Surrogate-model predictions

Crystal	Space group	System	Theory	Result
Hf0.5Zr0.5O2 in hafnia's polar orthorhombic form, with Hf and Zr in alternate (001) planes	-	nearest-neighbor pair of a Na_i interstitial and silicon at a hafnium site	ML-predicted HSE06	association energy for Si_Hf(0) + Na_i(+1) → Si_Hf–Na_i(+1) 0.82 eV
monoclinic ZrO2	P21/c	one C atom in place of a host Zr atom adjacent to the Cu interstitial	surrogate HSE06	defect-pair binding energy for C_Zr(0) + Cu_i(+2) → C_Zr–Cu_i(+2) 1.55 eV